A fitted model's guesses for real and hypothetical materials (not simulated directly)

[ML-r²SCAN+rVV10] a-Si25.3Al7.2Y5.3O48.6N13.7 (remark: a learned potential made the glass): modulus of elasticity = 114 GPa
[ML-r²SCAN+rVV10] amorphous zinc-tellurium-sulfur (44 at.% Zn, 20 at.% Te and 36 at.% S) (remark: a learned potential made the glass): modulus of elasticity = 40 GPa
[ML-r²SCAN+rVV10] a-Al-Nb-P-Si-O (cation ratio Al:Nb:P:Si = 58:21:11:10) (remark: a learned potential made the glass): modulus of elasticity = 104 GPa
[ML-r²SCAN+rVV10] a-Al-Ca-O (cation ratio Al:Ca = 71:29) (remark: a learned potential made the glass): modulus of elasticity = 108 GPa
[ML-r²SCAN+rVV10] a-Si30.4B5.8Sr2.3O41.2N20.3 (remark: a learned potential made the glass): modulus of elasticity = 99 GPa
[ML-r²SCAN+rVV10] amorphous Hf-doped ZnO (12 cation % Hf) (remark: a learned potential made the glass): modulus of elasticity = 95 GPa
[ML-r²SCAN+rVV10] amorphous P/Al/Ti-doped SiO2 (11 cation % P, 5 cation % Al and 5 cation % Ti) (remark: a learned potential made the glass): modulus of elasticity = 63 GPa
[ML-r²SCAN+rVV10] amorphous P91Hf5Ga4 oxide (remark: a learned potential made the glass): modulus of elasticity = 57 GPa
[ML-r²SCAN+rVV10] amorphous Ti82Nb12W6 oxide (remark: a learned potential made the glass): modulus of elasticity = 108 GPa
[ML-r²SCAN+rVV10] a-Hf-Al-Nb-Pb-O (cation ratio Hf:Al:Nb:Pb = 43:29:19:9) (remark: a learned potential made the glass): modulus of elasticity = 117 GPa
[ML-r²SCAN+rVV10] amorphous cobalt-carbon (15 at.% Co and 85 at.% C, 3.311 g/cc) (remark: a learned potential made the glass): modulus of elasticity = 652 GPa
[ML-r²SCAN+rVV10] amorphous Zr76H24 at 2.652 g/cm³ (remark: a learned potential made the glass): modulus of elasticity = 106 GPa
[ML-r²SCAN+rVV10] amorphous Zr/B-doped SiO2 (12 cation % Zr and 5 cation % B) (remark: a learned potential made the glass): modulus of elasticity = 63 GPa
[ML-r²SCAN+rVV10] a-Si37.5Ba3.3O21.3N37.9 (remark: a learned potential made the glass): modulus of elasticity = 156 GPa
[ML-r²SCAN+rVV10] amorphous tantalum-gallium-zirconium-selenium (29 at.% Ta, 21 at.% Ga, 9 at.% Zr and 41 at.% Se) (remark: a learned potential made the glass): modulus of elasticity = 70 GPa
[ML-r²SCAN+rVV10] amorphous Ge44As14Te42 (remark: a learned potential made the glass): modulus of elasticity = 30 GPa